strontium aluminum bromide (SrAl$_{2}$Br$_{8}$) in P2/c by ML-r2SCAN+rVV10 (remark: without LO-TO splitting) => highest optical phonon frequency at Γ 437 cm⁻¹
Cu2MgInS4 in I-42m by ML-r2SCAN meta-GGA (remark: without LO-TO splitting) => highest optical phonon frequency at Γ 355 cm⁻¹
barium cobalt iridium oxide (BaCoIrO$_{6}$) in C2 by ML-r2SCAN+U (remark: without LO-TO splitting) => highest optical phonon frequency at Γ 714 cm⁻¹
ordered Ba$_{0.5}$Sr$_{0.5}$F$_{2}$ in P4/mmm by ML-r2SCAN meta-GGA (remark: without LO-TO splitting) => highest optical phonon frequency at Γ 321 cm⁻¹
Sr$_{5}$Zn$_{2}$(BO$_{3}$)$_{4}$F$_{2}$ in C2/c by ML-r2SCAN meta-GGA (remark: without LO-TO splitting) => highest optical phonon frequency at Γ 1352 cm⁻¹
AgZrAsO$_{6}$ in P$\bar{3}$1c by ML-r2SCAN meta-GGA (remark: without LO-TO splitting) => highest optical phonon frequency at Γ 688 cm⁻¹
AgYF4 in P-1 by ML-r2SCAN meta-GGA (remark: without LO-TO splitting) => highest optical phonon frequency at Γ 462 cm⁻¹
RbMo(SO4)2 in P-3 by ML-r2SCAN+U (remark: without LO-TO splitting) => highest optical phonon frequency at Γ 1260 cm⁻¹
LaSBr in Pnma by ML-r2SCAN+rVV10 (remark: without LO-TO splitting) => highest optical phonon frequency at Γ 285 cm⁻¹
barium chromium tantalum oxide (Ba$_{2}$CrTaO$_{6}$) in P2$_{1}$/c by ML-r2SCAN+U (remark: without LO-TO splitting) => highest optical phonon frequency at Γ 826 cm⁻¹
actinium gallium nitride (AcGaN$_{2}$) in Pna2$_{1}$ by ML-r2SCAN meta-GGA (remark: without LO-TO splitting) => highest optical phonon frequency at Γ 664 cm⁻¹
V$_{2}$Ni$_{3}$Mo$_{2}$RuO$_{12}$ in I4/mmm by ML-r2SCAN+U (remark: without LO-TO splitting) => highest optical phonon frequency at Γ 767 cm⁻¹
CaNi2F12 in P-1 by ML-r2SCAN+U+rVV10 (remark: without LO-TO splitting) => highest optical phonon frequency at Γ 747 cm⁻¹
ordered Ti$_{0.7}$Hf$_{0.3}$O$_{2}$ in Cmmm by ML-r2SCAN meta-GGA (remark: without LO-TO splitting) => highest optical phonon frequency at Γ 826 cm⁻¹
clinosafflorite (CoAs$_{2}$) by ML-r2SCAN meta-GGA (remark: without LO-TO splitting) => highest optical phonon frequency at Γ 325 cm⁻¹
lanthanum titanium telluride (La$_{4}$Ti$_{3}$Te$_{12}$) in Pnnn by ML-DFT (PBEsol) (remark: without LO-TO splitting) => highest optical phonon frequency at Γ 241 cm⁻¹